Predictions of a model fitted to DFT for real and hypothetical materials.

ML-r²SCAN predicts that Ni1 Pt1 Rh2 Y4 in P4/nmm has a daylight through a 10 nm film of 45.6 %.